Neural-network predictions (not simulated directly).

We ran ML-HSE06 on KMnI3 (Pnma) and found that its Δn is 0.050.
We ran ML-r2SCAN+rVV10 on cubic Si(110) covered by cubic Nb3Sn(100), fit 2 and found that its interface dipole Δ is -1.27 eV.
When hexagonal Zn4Cu3 (P6_3/m) is calculated with ML-r2SCAN, the single-crystal elastic constant C13 is 88 GPa.
When orthorhombic ordered Ba0.25Ca0.75S (Cmmm) is calculated with ML-r2SCAN, the lattice vibrational free energy at 298 K is -15 meV per atom.